| compound | space group | method | result |
|---|---|---|---|
| CaFeP4O8 | P1, #1 | ML-r²SCAN+U | ρ 2.8 g/cc |
| La2FrSb | P4/mmm, #123 | ML-r²SCAN+rVV10 | product of resistivity and electron mean free path along the most favourable axis 17 ×10⁻¹⁶ Ω m² |
| Nb4HfO12 | P1 | ML-r²SCAN+U and HSE06 | largest squared thickness coupling factor 17.9 % |
| TiNF | Pmmn, #59 | ML-r²SCAN and r²SCAN+rVV10 | linear birefringence 1.26 |
| Na3CdV2F9 | P-3m1, #164 | ML-HSE06 | predicted direct gap Eg^dir 2.5 eV |
| In5Zn4Sn | Cm, #8 | ML-r2SCAN | universal anisotropic index 2.0 |
| SrNaCeBr6 | P-31c, #163 | ML-r²SCAN+rVV10 shifted to the HSE06 gap | index of refraction at 589 nm 1.7 |
| Ba2Sr2Ca2FeIrO12 | P2_1/c, #14 | ML-r2SCAN | predicted volume deformation potential of the band gap aV 0.6 eV |
| Na2GdYSe4 | R-3m, #166 | ML-r²SCAN shifted to the HSE06 gap | double refraction for 589 nm light 0.18 |
| Ba4Mg3TiGa7Au | Pm | ML-r2SCAN | single-crystal elastic constant C66 28 GPa |
| LaPt2TlW | P4/nmm, #129 | ML-r2SCAN | ratio of bulk modulus to shear modulus 4.0 |
| HfRhPdZn | I-4m2, #119 | ML-r2SCAN | single-crystal elastic constant C12 158 GPa |
| Ba9Ca6Ta5Mo | Cm, #8 | ML-r2SCAN | abs. cross section per particle volume (small sphere in water, 400–700 nm) 32 μm²/μm³ |
| KSrNpO4 | I4mm, #107 | ML-r2SCAN | energy difference from the first conduction band to the next with the same spin 0.1 eV |
| Ti3NiBi2Pd | P2_1, #4 | ML-r2SCAN | abs. cross section per particle volume (small sphere in water, 400–700 nm) 12 μm²/μm³ |
| Ag3RuCl6 | P2/m, #10 | ML-r²SCAN+rVV10 | mean imaginary dielectric constant ε₂ due to interband transitions at wavelengths of 800 to 2500 nm 2 |